According to ML-DFT (r2SCAN), BaHf2Mg in R-3m has a minimum plasma energy ħω_p of 1.39 eV. At the ML-r²SCAN+rVV10 level, rhombohedral CeIn3Te4 in R-3m shows a minimum plasma energy ħω_p of 1.12 eV. At the ML-DFT (r2SCAN) level, tetragonal NNb3V4 in P4/mmm shows a minimum plasma energy ħω_p of 3.21 eV. At the ML-DFT (r2SCAN) level, tetragonal ZrMn2P4 in I4/mmm shows a minimum plasma energy ħω_p of 2.09 eV. At the ML-DFT (r2SCAN) level, monoclinic Y3Re4Ge4 in C2/m shows a minimum plasma energy ħω_p of 1.75 eV. According to ML-DFT (r2SCAN), tetragonal Mg5PdCo4 in P4/mmm has a minimum plasma energy ħω_p of 3.07 eV. At the ML-DFT (r2SCAN) level, Sc2O2PtSeZn2 in P-4m2 shows a minimum plasma energy ħω_p of 0.72 eV. At the ML-DFT (r2SCAN) level, tetragonal La2NiPdC in P4/mmm shows a minimum plasma energy ħω_p of 3.41 eV. According to ML-DFT (r2SCAN), Ba2Pt3PdAs4 in P-4m2 has a minimum plasma energy ħω_p of 2.08 eV. At the ML-DFT (r2SCAN) level, hexagonal BaSrMgSn in P6/mmm shows a minimum plasma energy ħω_p of 1.12 eV. At the ML-DFT (r2SCAN) level, tetragonal RhNi2Au in P4/mmm shows a minimum plasma energy ħω_p of 5.66 eV. At the ML-DFT (r2SCAN) level, tetragonal Ni9RuAl2 in P4/mmm shows a minimum plasma energy ħω_p of 3.66 eV.